Machine-learning estimates, not calculations

I4/mmm NbGa3(101) on Ima2 Ca2Al2O5(010)
functional: ML-estimated r2SCAN+rVV10
remark: this method failed a lab check: work of separation
work of separation: 1.37 J/m²

Ce(001) on Ta-ended Ta2AlC(0001) (211 MAX structure)
functional: ML-estimated r2SCAN+rVV10
remark: this method has passed no lab check, and failed one on pairs that react
work of separation: 3.54 J/m²